Surrogate-model predictions for materials that may not exist (not first-principles results).

Formula & Space group & Case & Functional & Remark & Result \\
\hline
NaDySe2 & No. 166 & Tb_Na defect, under the most favorable growth conditions for the defect & ML-r2SCAN+rVV10 with HSE06 band edges & further charges may be stable & formation energy with Fermi level in mid gap -1.54 eV \\
BeZnGe2As4 & No. 82 & Se_As defect, under the most favorable growth conditions for the defect & ML-r2SCAN with HSE06 band edges & further charges may be stable & formation energy with Fermi level in mid gap 1.30 eV \\
trigonal cesium bismuth bromide & - & Ga_Bi defect, under the most favorable growth conditions for the defect & ML-r2SCAN+rVV10 with HSE06 band edges & further charges may be stable & formation energy with Fermi level in mid gap 0.61 eV \\
indium(III) arsenide (InAs) & No. 216 & Se_As defect, under the most favorable growth conditions for the defect & ML-r2SCAN+rVV10 with HSE06 band edges & further charges may be stable & formation energy with Fermi level in mid gap -0.27 eV \\
Sr9Cu2Zn4O14 & No. 12 & La_Sr defect, under the most favorable growth conditions for the defect & ML-r2SCAN with HSE06 band edges & further charges may be stable & formation energy with Fermi level in mid gap 0.20 eV \\
ordered Hg0.75Cd0.25Te & No. 215 & Zn_i defect & an ML model of the study of a defect (r2SCAN+rVV10, against HSE06's band edges) & further charges may be stable & defect's formation energy in mid-gap, under the growth that favours it 0.65 eV \\
Al2CO & P-4m2 & Al vacancy, in the growth that favours it most & ML-r2SCAN with HSE06 band edges & further charges may be stable & formation energy with Fermi level in mid gap 5.03 eV \\
ordered NaTa0.25Nb0.75O3 & No. 146 & Na_Nb defect, under the most favorable growth conditions for the defect & ML-r2SCAN with HSE06 band edges & further charges may be stable & formation energy with Fermi level in mid gap 3.15 eV \\
Ba8Bi3SbSe2 & No. 70 & Pr_Ba defect, under the most favorable growth conditions for the defect & ML-r2SCAN with HSE06 band edges & further charges may be stable & formation energy with Fermi level in mid gap 0.16 eV \\
La2O3 & P-3m1 & Cl on O's site, in the growth that favours it most & ML-r2SCAN with HSE06 band edges & further charges may be stable & formation energy with Fermi level in mid gap -0.03 eV \\
SrBe2N2 & No. 140 & Li_Be defect, under the most favorable growth conditions for the defect & ML-r2SCAN with HSE06 band edges & further charges may be stable & formation energy with Fermi level in mid gap 1.33 eV \\
Li2ZnGeS4 & No. 7 & Va_Zn defect, under the most favorable growth conditions for the defect & ML-r2SCAN+rVV10 with HSE06 band edges & further charges may be stable & formation energy with Fermi level in mid gap 1.38 eV \\
Sr2TiO4 & I4/mmm & Sc on Ti's site & an ML model of the study of a defect (r2SCAN, against HSE06's band edges, with one trapped carrier's self-interaction removed) & further charges may be stable & defect's formation energy in mid-gap, under the growth that favours it -0.08 eV \\
CuMg2GaS4 & No. 121 & Ti_Mg defect, under the most favorable growth conditions for the defect & ML-r2SCAN with HSE06 band edges & further charges may be stable & formation energy with Fermi level in mid gap 1.18 eV \\
ordered Sn0.5Ge0.5O2 & No. 65 & N_i defect & an ML model of the study of a defect (r2SCAN, against HSE06's band edges) & further charges may be stable & defect's formation energy in mid-gap, under the growth that favours it 5.78 eV \\
SiSeS & No. 14 & Al_Si defect, under the most favorable growth conditions for the defect & ML-r2SCAN+rVV10 with HSE06 band edges & further charges may be stable & formation energy with Fermi level in mid gap 0.25 eV \\
BaNb2O6 & Pbam & Na on Ba's site, in the growth that favours it most & ML-r2SCAN with HSE06 band edges & further charges may be stable & formation energy with Fermi level in mid gap 0.55 eV \\
magnesium hafnate (MgHfO3) & No. 161 & Va_O defect, under the most favorable growth conditions for the defect & ML-r2SCAN with HSE06 band edges & further charges may be stable & formation energy with Fermi level in mid gap 0.27 eV \\
strontium titanium oxide (SrTiO3) & No. 62 & Sb_Ti defect, under the most favorable growth conditions for the defect & ML-r2SCAN with HSE06 band edges & further charges may be stable & formation energy with Fermi level in mid gap -0.94 eV \\
iron sesquioxide (Fe2O3) & No. 60 & Fe_i defect, under the most favorable growth conditions for the defect & ML-r2SCAN with HSE06 band edges & further charges may be stable & formation energy with Fermi level in mid gap 1.13 eV \\
K3Sc(BO3)2 & No. 82 & K_i defect, under the most favorable growth conditions for the defect & ML-r2SCAN with HSE06 band edges & further charges may be stable & formation energy with Fermi level in mid gap 0.39 eV \\
barium zinc fluoride (BaZnF4) & No. 36 & H_i defect, under the most favorable growth conditions for the defect & ML-r2SCAN with HSE06 band edges & further charges may be stable & formation energy with Fermi level in mid gap 0.89 eV \\
Be2GeZrAs4 & No. 82 & Ge_Zr defect, under the most favorable growth conditions for the defect & ML-r2SCAN with HSE06 band edges & further charges may be stable & formation energy with Fermi level in mid gap 0.15 eV \\
Pa3Rh3Sb4 & No. 220 & Pd_Sb defect, under the most favorable growth conditions for the defect & ML-r2SCAN with HSE06 band edges & further charges may be stable & formation energy with Fermi level in mid gap 1.90 eV \\